{"formula": "SnMo4Tc2Se8", "sg": "P-1", "xc": "ML-r2SCAN+rVV10", "formation energy from the elements [eV/atom]": -0.57}
{"formula": "Ba2TiSiP4", "sg": "R3m", "case": "(10-14) surface, from the bulk band edges", "xc": "ML-HSE06 hybrid DFT", "VBM depth below vacuum [eV]": 3.96}
{"formula": "Ca3Ir2As3", "sg": "Cmcm", "xc": "ML-r2SCAN meta-GGA", "predicted band-gap energy [eV]": 0.00}
{"formula": "LuRh2(100)/CuAlTe2(110)", "xc": "ML-r2SCAN+rVV10 with HSE06 band edges", "remark": "this method failed a lab check", "barrier height ΦBn [eV]": 1.34}
{"formula": "rhombohedral CaFeSn(PO4)3", "sg": "No. 161", "xc": "ML-HSE06 hybrid DFT", "optical dielectric constant": 2.87}
{"formula": "Cs2S(001) with a Sb2S3(100) overlayer", "xc": "ML-r2SCAN+rVV10", "remark": "this method failed a lab check", "interfacial work of separation [J/m²]": 0.41}
{"formula": "triclinic Bi16Th2Si10O47(O2)", "sg": "No. 1", "xc": "ML-HSEsol", "formation energy from the elements [eV/atom]": -2.11}
{"formula": "bilayer of AcS3", "xc": "ML-r2SCAN+rVV10", "remark": "this method failed a lab check", "work of adhesion [J/m²]": 0.304}